A machine-learned model estimated all of the following values to approximate the stated functional; they are not calculations or measurements. Some random noise has been added.

When a $\mathrm{Sc_{W}}$-$\mathrm{O_{i}}$ pair in 2H-tungsten(IV) selenide (P6$_{3}$/mmc, no. 194) is treated with estimated HSE06, the complex binding energy (> 0 is attractive) for neutral defects is 1.47 eV.
The entry for Li on Sn's site next to Ti on Sn's site in rutile SnO2 (P42/mnm) records the estimated HSE06 binding energy (positive if they attract) (between neutral defects) as 0.6 eV.
As for the 1NN complex of the W vacancy with Hf at a site normally held by W in 1L WSe<sub>2</sub>, the defect-pair binding energy (all species neutral, positive for attraction) with estimated HSE06 comes out at about 0.63 eV.
Estimated HSE06 puts the E_bind (> 0 is attractive) for neutral pair from neutral constituents for a complex of a Zn atom occupying a Ce lattice site and a N atom occupying an O lattice site (Zn_Ce–N_O) in fluorite CeO2 at 0.5 eV.
For Na(Mg)-Li(Mg) in rock-salt magnesium oxide, estimated HSE06 gives the binding energy (neutral pair from neutral constituents, positive if bound) as 0.1 eV.
For the binding energy of the complex (neutral pair from neutral constituents, positive means attraction) of a Na_i-Mg_Si pair in quartz (silicon(IV) oxide) (P3221), estimated HSE06 yields about 6.75 eV.
According to estimated HSE06, the binding energy E_b (energy cost of separating the pair) for neutral pair from neutral constituents for Li at an interstitial site paired with Cl incorporated on the S sublattice in zinc blende ZnS equals 0.7 eV.
In this work, the binding energy (positive if they attract) (between neutral defects) for Pd on Sr's site next to interstitial Sc in tetragonal SrTiO3 (I4/mcm) at the estimated HSE06 level is 4.3 eV.
Modelling a defect pair of the O interstitial and a S dopant on a N site (O_i–S_N) in zinc-blende BN with estimated HSE06, one finds that the pairing energy (> 0 is attractive) for neutral pair from neutral constituents is 3.7 eV.
In estimated HSE06, the binding energy (positive if they attract) (between neutral defects) associated with interstitial H next to a missing Ti atom in anatase titania is 4.2 eV.
Evaluating the binding energy of the complex for neutral pair from neutral constituents (isolated defects minus complex) for the Ni-Br pair (Ni(Si)–Br(C)) in 3C-SiC with estimated HSE06 gives about 3.8 eV.
Estimated binding energy (positive if they attract) (between neutral defects) for a defect pair of tungsten incorporated on the aluminum sublattice and a nitrogen interstitial in AlN (aluminum nitride) (estimated HSE06): 2.6 eV.
Note on interstitial Hf next to interstitial Li in HfZrO4 (Pc, an ordered alloy): binding energy (positive if they attract) (between neutral defects) with estimated HSE06 is -0.24 eV.
The predicted association energy (neutral defects, isolated defects minus complex) for a P vacancy neighboring Fe at an interstitial site in InP, using estimated HSE06, is 2.0 eV.
We consider a nearest-neighbor Hf_Al–N_O pair in rhombohedral LAO, for which the estimated HSE06 binding energy for neutral defects (positive = bound) is 4.1 eV.
The estimated HSE06 number for the binding energy E$_{b}$ (positive if bound) for neutral pair from neutral constituents of a Cd substitutional adjacent to the vanadium interstitial in diamond (C) is 5.50 eV.
